Calculated results with some random noise added

Task: estimate the approximate HSE06 result for Nb on Hf's site next to a vacancy of Hf in baddeleyite-type HfO2 (remark: the host may rearrange around Nb_Hf–v_Hf(0); Nb_Hf–v_Hf can rearrange into a lower defect; the host may rearrange around v_Hf(0)).
Answer: binding energy (positive if they attract) (between neutral defects) 2.79 eV